{"compound": "glassy silicon aluminum yttrium oxynitride (Al/(Si+Al+Y) = 0.21, Y/(Si+Al+Y) = 0.07, N/(N+O) = 0.11)", "method": "ML-r²SCAN", "remark": "a learned potential made the glass", "predicted energy gap including band tails [eV]": 4.0}
{"compound": "IrTe2–GaTe monolayer interface", "method": "ML-r²SCAN+rVV10 with HSE06 band edges", "remark": "this method failed a lab check", "Ec − EF at the interface [eV]": 1.1}
{"compound": "diyttrium trisulfate", "space_group": "Pbcn", "method": "ML-r²SCAN", "predicted band gap [eV]": 6.5}
{"compound": "Fm-3m ScS(100) on Pc Ag2ZnSiO4(010)", "method": "ML-r²SCAN+rVV10 with HSE06 band edges", "remark": "this method failed a lab check", "Ec − EF at the interface [eV]": 0.1}